According to ML-r²SCAN+rVV10, Cr2Rb3Te8Tl in R3 has a magnetic polarization J of 0.016 T.